Estimated by a model fitted to DFT

surrogate r2SCAN+rVV10 gives cubic BaSnO₃(100) on a tetragonal ZnGa₂Te₄(100) substrate a work of separation per unit area of 0.4 J/m².

surrogate r2SCAN+rVV10 gives a Ni(111)/TiO2-ended BaTiO₃(001) (cubic perovskite structure) stack (remark: this method failed a lab check: a work of adhesion's change between two substrates) an interface separation energy of 1.8 J/m².

surrogate r2SCAN+rVV10 predicts that a Ni(111)/MoB(112) (α-MoB structure) stack (remark: this method has passed no lab check, and failed one on pairs that react) has an interface separation energy of 4.5 J/m².

surrogate r2SCAN+rVV10 gives Pnma SrRuO3(100) on Fm-3m PtIn2(110) a work of separation per unit area of 1.5 J/m².

surrogate r2SCAN+rVV10 predicts that cubic YB₆(110) on a tetragonal TaO₂(101) substrate has a work of separation per unit area of 2.3 J/m².

surrogate r2SCAN+rVV10 gives trigonal CaZn₂P₂(0001) on a hexagonal GaS(0001) substrate a work of separation per unit area of 0.3 J/m².

surrogate r2SCAN+rVV10 predicts that tetragonal CoGa₃(111) on a tetragonal In(101) substrate has a work of separation per unit area of 1.5 J/m².

surrogate r2SCAN+rVV10 predicts that R-3m PtTe(0001) on Pnma NiSi(001) has a work of separation per unit area of 1.2 J/m².

surrogate r2SCAN+rVV10 predicts that Fm-3m Fe3Al(110) on Fm-3m Na2S(111) (remark: this method failed a lab check: work of separation) has a work of separation per unit area of 0.7 J/m².

surrogate r2SCAN+rVV10 gives cubic NbIr₃(111) on an orthorhombic YGe₃(010) substrate a work of separation per unit area of 4 J/m².

surrogate r2SCAN+rVV10 predicts that P42/nmc HfO2(101) on I41/amd CaCrO4(100) has a work of separation per unit area of 1.1 J/m².

surrogate r2SCAN+rVV10 predicts that cubic PtAl(110) on a cubic SrTl(110) substrate has a work of separation per unit area of 2.2 J/m².